{"formula": "Pm-3m TiRu(110) on P63/mmc Cr2AlC(10-10)", "xc": "ML-r2SCAN+rVV10", "remark": "this method failed a lab check", "work of interfacial separation [J/m2]": 3.21}
{"formula": "trigonal MgO2H2(0001) deposited on cubic Na2O(111)", "xc": "ML-r2SCAN+rVV10", "remark": "this method failed a lab check", "work of interfacial separation [J/m2]": 0.64}
{"formula": "orthorhombic Cu3Sn(100) deposited on cubic GaAs(110)", "xc": "ML-r2SCAN+rVV10", "remark": "this method failed a lab check", "work of interfacial separation [J/m2]": 1.08}
{"formula": "trigonal Ti6O(10-10) deposited on cubic BaF2(110)", "xc": "ML-r2SCAN+rVV10", "remark": "this method failed a lab check", "work of interfacial separation [J/m2]": 1.08}
{"formula": "cubic NiAl(110) deposited on cubic Ge(100), lattice match 2", "xc": "ML-r2SCAN+rVV10", "remark": "this method failed a lab check", "work of interfacial separation [J/m2]": 1.96}
{"formula": "trigonal La2O3(0001) deposited on tetragonal InGaSb2(100) [zincblende (110)]", "xc": "ML-r2SCAN+rVV10", "remark": "this method failed a lab check", "work of interfacial separation [J/m2]": 0.54}
{"formula": "cubic Co2MnGe(111) deposited on cubic YIr2(110), lattice match 3", "xc": "ML-r2SCAN+rVV10", "remark": "this method failed a lab check", "work of interfacial separation [J/m2]": 4.89}
{"formula": "TiO2(101) [P42/mnm] deposited on cubic Ge(100)", "xc": "ML-r2SCAN+rVV10", "remark": "this method failed a lab check", "work of interfacial separation [J/m2]": 0.94}
{"formula": "TiSi2(010) [Fddd] deposited on cubic MgAu(110)", "xc": "ML-r2SCAN+rVV10", "remark": "this method failed a lab check", "work of interfacial separation [J/m2]": 2.07}
{"formula": "tetragonal Ir3Si(101) deposited on orthorhombic SiB3(110), lattice match 2", "xc": "ML-r2SCAN+rVV10", "remark": "this method failed a lab check", "work of interfacial separation [J/m2]": 3.96}
{"formula": "SiO2(100) [I-42d] deposited on monoclinic AlWO4(20-1)", "xc": "ML-r2SCAN+rVV10", "remark": "this method failed a lab check", "work of interfacial separation [J/m2]": 1.89}
{"formula": "cubic TbAs(100) deposited on orthorhombic TiSi(110)", "xc": "ML-r2SCAN+rVV10", "remark": "this method failed a lab check", "work of interfacial separation [J/m2]": 1.41}
{"formula": "orthorhombic NbB(010) deposited on monoclinic CuAl(001)", "xc": "ML-r2SCAN+rVV10", "remark": "this method failed a lab check", "work of interfacial separation [J/m2]": 4.15}
{"formula": "orthorhombic TiB(001) deposited on rhombohedral Sb2TeSe2(0001)", "xc": "ML-r2SCAN+rVV10", "remark": "this method failed a lab check", "work of interfacial separation [J/m2]": 2.00}
{"formula": "cubic ScSe(100) deposited on hexagonal Ru(0001), lattice match 4", "xc": "ML-r2SCAN+rVV10", "remark": "this method failed a lab check", "work of interfacial separation [J/m2]": 2.57}
{"formula": "I4/mcm CuAl2(101) on I4/mmm Ca4Bi2O(001)", "xc": "ML-r2SCAN+rVV10", "remark": "this method failed a lab check", "work of interfacial separation [J/m2]": 0.93}
{"formula": "Fm-3m GeTe(100) on Fd-3m LiGa(111)", "xc": "ML-r2SCAN+rVV10", "remark": "this method failed a lab check", "work of interfacial separation [J/m2]": 0.93}
{"formula": "rhombohedral PtCoO2(0001) deposited on cubic GaAs(100), lattice match 4", "xc": "ML-r2SCAN+rVV10", "remark": "this method failed a lab check", "work of interfacial separation [J/m2]": 4.02}
{"formula": "Pmc21 InGaN2(110) [wurtzite (10-10)] on P-1 HfZrO4(001) [baddeleyite (001)]", "xc": "ML-r2SCAN+rVV10", "remark": "this method failed a lab check", "work of interfacial separation [J/m2]": 1.96}
{"formula": "cubic NiSi2(110) deposited on tetragonal NbGa3(112), lattice match 2", "xc": "ML-r2SCAN+rVV10", "remark": "this method failed a lab check", "work of interfacial separation [J/m2]": 2.44}
{"formula": "cubic YbIn(110) deposited on tetragonal Ca4Sb2O(001)", "xc": "ML-r2SCAN+rVV10", "remark": "this method failed a lab check", "work of interfacial separation [J/m2]": 0.88}
{"formula": "tetragonal InGaSb2(100) [zincblende (110)] deposited on tetragonal MnF2(110)", "xc": "ML-r2SCAN+rVV10", "remark": "this method failed a lab check", "work of interfacial separation [J/m2]": 0.54}
{"formula": "hexagonal Zn(0001) deposited on rhombohedral PdCoO2(01-12)", "xc": "ML-r2SCAN+rVV10", "remark": "this method failed a lab check", "work of interfacial separation [J/m2]": 1.54}
{"formula": "P6/mmm LaCu2(0001) on P42/mnm FeF2(110)", "xc": "ML-r2SCAN+rVV10", "remark": "this method failed a lab check", "work of interfacial separation [J/m2]": 1.59}